Values estimated by a neural network for known or invented materials:

ML-r²SCAN with HSE06 band edges predicts that Nb3Ir on Ge(111) (remark: this method failed a lab check) has an n-type SBH of 0.52 eV. ML-r²SCAN with HSE06 band edges gives Sc₅Sn₃ in contact with SiGe(110) (remark: this method failed a lab check) an n-type SBH of 0.50 eV. ML-r²SCAN with HSE06 band edges gives VIr₃ in contact with 3C-SiC(110) (remark: this method failed a lab check) an n-type SBH of 0.76 eV. ML-r²SCAN with HSE06 band edges predicts that WIr in contact with diamond(110) (remark: this method failed a lab check) has an n-type SBH of 4.40 eV. ML-r²SCAN with HSE06 band edges gives titanium aluminide in contact with gallium antimonide (001) (remark: this method failed a lab check) an n-type SBH of 0.35 eV. ML-r²SCAN with HSE06 band edges predicts that strontium monosilicide in contact with AlGaAs₂(001) (remark: this method failed a lab check) has an n-type SBH of 0.72 eV. ML-r²SCAN with HSE06 band edges predicts that PdIn in contact with O-terminated diamond(111) (remark: this method failed a lab check) has an n-type SBH of 4.29 eV. ML-r²SCAN with HSE06 band edges gives LaIr₂ in contact with silicon(111) (remark: this method failed a lab check) an n-type SBH of 0.58 eV. ML-r²SCAN with HSE06 band edges gives CuTe on GaN(10-10) (remark: this method failed a lab check) an n-type SBH of 1.34 eV. ML-r²SCAN with HSE06 band edges predicts that TiIr in contact with zinc telluride (001) (remark: this method failed a lab check) has an n-type SBH of 1.22 eV. ML-r²SCAN with HSE06 band edges gives CrPt₃ in contact with aluminum nitride (0001) (remark: this method failed a lab check) an n-type SBH of 3.37 eV. ML-r²SCAN with HSE06 band edges gives RhPb₂ in contact with β-Ga₂O₃(100) (remark: this method failed a lab check) an n-type SBH of 0.37 eV. ML-r²SCAN with HSE06 band edges predicts that ScPd on Si(111), with segregated Ge (remark: this method failed a lab check) has an n-type SBH of 0.28 eV. ML-r²SCAN with HSE06 band edges gives ScRe2 on H-terminated diamond(001) (remark: this method failed a lab check) an n-type SBH of 3.96 eV. ML-r²SCAN with HSE06 band edges gives vanadium in contact with germanium(001) (remark: this method failed a lab check) an n-type SBH of 0.59 eV. ML-r²SCAN with HSE06 band edges gives TaSn₂ in contact with diamond(001) (remark: this method failed a lab check) an n-type SBH of 4.11 eV. ML-r²SCAN with HSE06 band edges gives YRh₂ in contact with gallium nitride (0001̄) (remark: this method failed a lab check) an n-type SBH of 0.25 eV. ML-r²SCAN with HSE06 band edges predicts that trinickel boride in contact with H-terminated diamond(001) (remark: this method failed a lab check) has an n-type SBH of 4.84 eV. ML-r²SCAN with HSE06 band edges gives Ti₂AlN in contact with H-terminated diamond(001) (remark: this method failed a lab check) an n-type SBH of 4.87 eV. ML-r²SCAN with HSE06 band edges gives ytterbium in contact with AlGaN₂(0001̄) (remark: this method failed a lab check) an n-type SBH of 1.73 eV. ML-r²SCAN with HSE06 band edges predicts that LaCu2 on AlN(0001) (remark: this method failed a lab check) has an n-type SBH of 2.55 eV. ML-r²SCAN with HSE06 band edges predicts that calcium digermanide in contact with SiGe(110) (remark: this method failed a lab check) has an n-type SBH of 0.82 eV. ML-r²SCAN with HSE06 band edges predicts that CoIn₂ in contact with silicon(111) (remark: this method failed a lab check) has an n-type SBH of 0.57 eV. ML-r²SCAN with HSE06 band edges predicts that K on β-Ga2O3(100) (remark: this method failed a lab check) has an n-type SBH of -0.05 eV.